Surrogate-model predictions

[estimated r2SCAN+rVV10] CaTe(100) (Fm-3m)/KMgF3(100) (Pm-3m) stack: interface separation energy = 0.42 J/m^2
[estimated r2SCAN+rVV10] WC(10-10) (P-6m2)/TiAl(110) (P4/mmm) stack: interface separation energy = 5.05 J/m^2
[estimated r2SCAN+rVV10] In(101) (I4/mmm)/ScSe(100) (Fm-3m) stack: interface separation energy = 0.87 J/m^2
[estimated r2SCAN+rVV10] YGa2(0001) (P6/mmm)/Nb3Se4(11-20) (P63/m) stack: interface separation energy = 1.78 J/m^2
[estimated r2SCAN+rVV10] Dy(10-10) (P63/mmc)/RuAl(110) (Pm-3m) stack: interface separation energy = 3.39 J/m^2
[estimated r2SCAN+rVV10] Im-3m W(110) on F-43m InAs(100) (remark: this method failed a lab check: work of separation): interface separation energy = 2.82 J/m^2
[estimated r2SCAN+rVV10] NbIr(101) (P4/mmm)/W5Si3(110) (I4/mcm) stack: interface separation energy = 4.77 J/m^2
[estimated r2SCAN+rVV10] Im-3m Ta(110) on P4/mbm Mo3B2(201): interface separation energy = 5.21 J/m^2